Output of a DFT surrogate for real and hypothetical materials.

KTl$_5$In$_5$AgO$_{16}$ (No. 160) was studied in ML-r2SCAN+rVV10, where its estimated band gap equals 0.03 eV. Ti3In3SnH2Pb (Cc) was studied in ML-r²SCAN, where its estimated band gap equals 0.00 eV.